NaTaO(SO4)2 (space group Pnma) | ML-r2SCAN | hole mass 9.4 m_e
BaCaSiS4 (space group P21/m), (10-1) surface | ML-r2SCAN | ionization potential 4.67 eV
amorphous Ti₀.₃₈Zr₀.₂₉Hf₀.₂₁Y₀.₁₂O₁.₉₄ | ML-r²SCAN with HSE06's shift (remark: a learned potential made the glass; this method failed a lab check) | predicted Tauc gap 4.34 eV
Lu4Si6P3N17 (space group Cm) | ML-r2SCAN | predicted band gap 3.14 eV
Bi₅Pd₂Ge₃Sb₅O₃₀ (space group C2), (201) facet, from the bulk band edges | ML-r²SCAN+rVV10 | ionization potential 7.03 eV
Rb₄Ba₂SnP₄ (space group Cc), for T = 300 K | ML-r²SCAN+rVV10 | isotopically pure lattice thermal conductivity 0.57 W/(m K)
Mo₂NBr₈ (space group P1̄) | ML-HSE06 | predicted band gap 0.67 eV
amorphous W₀.₆₆Ta₀.₃₄O₂.₈₃ | ML-r²SCAN+rVV10 (remark: a learned potential made the glass) | formation energy -2.46 eV/atom
MgZn2-type TmTc₂ | ML-r2SCAN | resistivity at 300 K 66 μΩ cm
Sr₂Zr₇O₁₆ (space group R3̄) | ML-r2SCAN | electronic permittivity by r2SCAN 4.49
Ni₉IrGa₂ (space group P4/mmm), V_Ir migration, path: the easiest | ML-r²SCAN on a learned potential's paths | migration barrier 2.28 eV
CuAlO(AsO4) (space group P21/c), neutral O vacancy, O-rich | ML-r2SCAN | formation energy 2.68 eV
β-(AlₓGa₁₋ₓ)₂O₃ (x = 0.125)/β-Al₀.₇₅In₀.₅Ga₀.₇₅O₃ heterojunction on β-Al₁.₅In₀.₅O₃(2̄01) | an ML model of a dielectric-dependent hybrid + spin-orbit coupling (remark: this method failed a lab check) | hole barrier from the first layer into the second -0.31 eV
Au₃Cr–a-Al₂O₃ interface | ML-r2SCAN (remark: a learned potential made the glass; this method failed a lab check) | effective work function 4.65 eV
rhombohedral Al₂O₃(0001) on an orthorhombic BaCu₂Se₂(001) substrate | ML-r²SCAN+rVV10 with HSE06 band edges | valence offset (film less substrate) -3.34 eV
GaAs/Al₀.₇₅Ga₀.₂₅As₀.₉₃₇₅P₀.₀₆₂₅ heterojunction on In₀.₂₅Al₀.₇₅As(001) | ML-HSE06 + spin-orbit coupling (remark: this method failed a lab check) | electron barrier from the first layer into the second 0.32 eV
C2/c Lu2SiO5(20-1) on F-43m InP(110) | ML-r²SCAN+rVV10 (remark: this method failed a lab check) | work of separation 0.74 J/m²
cadmium gallate (CdGa₂O₄) (space group Fd3̄m), neutral O vacancy (V_O), O-rich regime | ML-r2SCAN | formation energy 4.32 eV
Ac₄Ti₆N₅ (space group P1), (010) facet | ML-RPBE | adsorption energy of COOH by RPBE -2.34 eV
Y3Pa2Fe9Co6Ru (space group R-3m) | ML-r2SCAN | shear modulus 48.1 GPa
Mn₂CuAsPO₈ (space group P1̄), for T = 300 K | ML-r²SCAN+U | isotopically pure lattice thermal conductivity 4.5 W/(m K)
tetragonal GeO₂(100) on a rhombohedral LaAlO₃(011̄2) substrate | ML-r²SCAN+rVV10 with HSE06 band edges | valence offset (film less substrate) -1.28 eV
Lu2Ru2O7 (space group Fd-3m), O migration by the vacancy mechanism, charge: -2, path: the easiest | ML-HSE06 on a learned potential's paths | migration barrier 0.66 eV
Cr(110)/SrO(110) (rock salt type) interface | ML-r²SCAN+rVV10 (remark: this method failed a lab check) | work of separation 1.84 J/m²
Sc₃Ga₅O₁₂ (space group P1̄) | ML-r2SCAN | electronic permittivity 3.94
CdₓMg₁₋ₓTe (x = 0.5625)/Cd₀.₆₈₇₅Mg₀.₃₁₂₅Se₀.₁₈₇₅Te₀.₈₁₂₅ heterojunction on CdTe(001) | ML-HSE06 + spin-orbit coupling (remark: this method failed a lab check) | electron barrier from the first layer into the second -0.32 eV
amorphous SiCaOxNy (Si:Ca = 51:49, O:N = 50:50) | ML-r²SCAN+rVV10 (remark: a learned potential made the glass) | Young's modulus 109 GPa
amorphous Si79Zr21 oxynitride with 42% N | ML-r2SCAN (remark: a learned potential made the glass) | static dielectric constant 8.8
Ba2YBiO6 (space group Fm-3m), (110) surface, from the bulk band edges | ML-r2SCAN | ionization potential 6.21 eV
Co(101̄0)/single-layer PtS₂ contact | ML-r²SCAN+rVV10 with HSE06 band edges (remark: this method failed a lab check) | electron barrier 1.31 eV
BaNd₄O₇ (space group C2/c), neutral O vacancy (V_O), O-rich regime | ML-r2SCAN | formation energy 6.40 eV
film of orthorhombic ScGe(001) on rock-salt DyAs(100) | ML-r²SCAN+rVV10 (remark: this method failed a lab check) | work of separation 1.19 J/m²